Estimated by a model fitted to DFT

Crystal	Method	Remark	Work of separation [J/m²]
Sr4As2O(001)/ZnCr2O4(110) stack	ML-predicted r2SCAN+rVV10	-	1.76
HfH2(112)/V5Si3(100) stack	ML-predicted r2SCAN+rVV10	-	3.38
Ag3Sn(100)/LiRhO2(10-14) stack	ML-predicted r2SCAN+rVV10	this method failed a lab check: work of separation	1.43
YAg(111)/PdSi(101) stack	ML-predicted r2SCAN+rVV10	-	2.46
Ga(100)/ε-GaSe(0001) stack	ML-predicted r2SCAN+rVV10	this method failed a lab check: work of separation	0.36
Im-3m Mo(110) on Pc Ag2ZnSiO4(010)	ML-predicted r2SCAN+rVV10	this method failed a lab check: work of separation	2.39
Ir(001)/Co2Si-structured Ni2Si(101) stack	ML-predicted r2SCAN+rVV10	this method has passed no lab check, and failed one on pairs that react	4.93
LaOF(100)/BaSnO3(110) stack	ML-predicted r2SCAN+rVV10	-	1.77
Im-3m V(110) on Fm-3m YSb(100)	ML-predicted r2SCAN+rVV10	-	2.53
Immm K2PtS2(001) on Fm-3m HfO2(111)	ML-predicted r2SCAN+rVV10	-	0.41
P63/mmc Dy(0001) on Fm-3m Mg2Ge(110)	ML-predicted r2SCAN+rVV10	this method failed a lab check: work of separation	1.83
V(110)/TiAl(101) stack	ML-predicted r2SCAN+rVV10	-	4.48